Neural-network predictions for known or invented materials (not first-principles results)

Task: estimate the ML-HSE06 result for a substitutional aluminum impurity at the silicon site (AlSi) in Zn$_{2}$SiO$_{4}$ (zinc orthosilicate) (Pnma) (remark: further charges may be stable).
Answer: (0/1-) CTL above the VBM 1.3 eV

Task: estimate the ML-PBE0 result for a substitutional aluminum impurity at the silicon site (AlSi) in ZrSiO$_{4}$ (zirconium(IV) silicate) (I4$_{1}$/amd) (remark: further charges may be stable).
Answer: (0/1-) CTL above the VBM 1.1 eV

Q: What does ML-r²SCAN+rVV10 with HSE06 band edges give for a substitutional germanium impurity at the arsenic site (GeAs) in As$_{2}$Te$_{2}$Se (C2/m) (remark: further charges may be stable)?
A: The (0/1-) CTL above the VBM is 0.2 eV.

Q: What does ML-r²SCAN with HSE06 band edges give for a substitutional nitrogen impurity at the oxygen site (NO) in Zn$_{4}$NiO$_{5}$ (I$\bar{4}$m2) (remark: further charges may be stable)?
A: The (0/1-) CTL above the VBM is 1.7 eV.